These calculated values have been blurred a little, so none is exact.

Applied to diffusion of sulfur-site nitrogen via sulfur vacancies in bulk 2H-molybdenum(IV) sulfide (charge state +1) (remark: In r2SCAN, at the highest saddle, a mostly empty level lies below the host's valence edge, so the defect may not quite hold this charge there), approximate r2SCAN meta-GGA gives the highest solute-jump saddle-point energy Esp as about 3.05 eV.
When Al migration by the vacancy mechanism in Rh (Fm-3m, fcc, on Rh's site, paired with a vacancy of Rh) is treated with approximate r2SCAN meta-GGA, the highest solute-jump saddle-point energy Esp is 0.73 eV.
For a system consisting of Ni migration by the vacancy mechanism in Ag (Fm-3m, fcc, on Ag's site, paired with a vacancy of Ag), the approximate r2SCAN meta-GGA highest solute-jump saddle-point energy Esp is 0.7 eV.
Density functional theory with approximate HSE06 hybrid DFT puts the highest solute-jump saddle-point energy Esp for diffusion of oxygen-site fluorine via oxygen vacancies in zircon-type ZrSiO4 (charge state +3) (remark: The r2SCAN search in 324 sites also met a path whose top is at only about 2.3 eV) at 2.82 eV.
Checked the approximate r2SCAN meta-GGA highest solute-jump saddle-point energy Esp for Ti migration by the vacancy mechanism in Ga2O3 (C2/m, β-phase, on Ga's site, paired with a vacancy of Ga, charge -2) and got about 2.4 eV.
Our approximate HSE06 hybrid DFT estimate of the highest solute-jump saddle-point energy Esp for diffusion of oxygen-site nitrogen via oxygen vacancies in wurtzite beryllium monoxide (charge state -1) (remark: At the highest saddle the closed shell isn't the lowest electronic state) is about 5.5 eV.
Applied to diffusion of oxygen-site sulfur via oxygen vacancies in zircon-type ZrSiO4 (charge state 0) (remark: At the highest saddle the closed shell isn't the lowest electronic state), approximate r2SCAN meta-GGA gives the highest solute-jump saddle-point energy Esp as 2.88 eV.
